Estimates, from a fitted model

# ML-estimated relative permittivity; ML-estimated fundamental gap [electron volts]
SeOC: 3.06 4.97
Y0.58Bi0.42VO4: 22.6 2.67
CoFeO2: 13.4 2.52
Hf0.25Zr0.2375Ti0.25Sn0.25Pb0.0125O2: 28.5 3.53
CaLiNbO4: 14.2 4.74
BaO3Yb: 23.8 3.95
Br10CuI2Nb2: 7.6 1.35
AlBa2NbO6: 22.2 3.85
AgH4LiO5Se: 7.2 4.02
AlHSe2: 6.7 3.82
As2CsLiO6: 7.3 5.02
Fe2NbO21Sb6Sc: 15.7 2.46
Ba4Cr3PrTe10: 18.5 0.45
CaK2Se2: 8.3 3.27
AlSb2Tl: 18.0 0.51
BeP2Sn: 11.5 1.63
Cr2EuO15Sc7: 17.5 2.86
Rb2IrO3: 10.6 0.54
AgTa0.4Nb0.6O3: 390 2.75
LaHF2: 12.8 5.80
CaTa3.94Ru0.06O11 [P6_322]: 36.1 4.28
CsLuTa2O7: 32.9 4.06
H4I3O11Sm: 9.2 4.08
Sr2Ce(CO4)2: 10.2 3.72
Ba2LaO6P: 17.7 5.68
K2Ni2O11Rb4Sm4: 12.8 2.75
C2K2O6Sr: 6.7 6.37
lithium aluminum disulfide (LiAlS2): 6.7 4.84
In6O13Zn4: 10.2 2.95
Ca0.54Sr0.46MnO3: 37.0 1.46
CaMg5As3HCO16: 8.5 5.54
Li3Ta0.95P0.05B0.076O4.115: 15.0 4.91